Surrogate-model predictions

ML-predicted DFT (r2SCAN) gives interstitial beryllium diffusion in silicon carbide (P63mc) (4H, neutral charge state) a migration barrier of 1.7 eV.

estimated hybrid DFT (HSE06) gives Ge migration by the vacancy mechanism in ZnSe (F-43m) (zinc-blende, on Zn's site, paired with a vacancy of Zn, charge 0) a migration barrier of 1.87 eV.